compound	space group	functional	elastic constant (C33) [GPa]
Y2O	P4/nmm	ML-r²SCAN+rVV10	136
Ca2PF7	C2/c	ML-DFT-r2SCAN	69
Ga2NbGe	P4/mmm	ML-DFT-r2SCAN	185
Sr8Al4In4Te5S15	P1	ML-DFT-r2SCAN	61
In8Sr2As5S5	C2/m	ML-DFT-r2SCAN	79
(PH4)2PdBr6	P21/c	ML-r²SCAN+rVV10	24
Ba2Pd3AgSi4	P-4m2	ML-DFT-r2SCAN	110
Rh12Nb2P7	P-6	ML-DFT-r2SCAN	319
TaSeO4	C2/m	ML-DFT-r2SCAN	128
Cr6ZrGe4	P-6m2	ML-DFT-r2SCAN	185
Ga3ZnHf2	P63/mmc	ML-DFT-r2SCAN	233
ZnPdNiTi	I-4m2	ML-DFT-r2SCAN	241
Bi2RhTi6	P-62m	ML-DFT-r2SCAN	152
CuAs3O8	Cm	ML-DFT-r2SCAN	83
MnScTiO5	P-1	ML-r²SCAN+U	247
Ba9Si7Ag14Te3Se7S21	Pm	ML-DFT-r2SCAN	69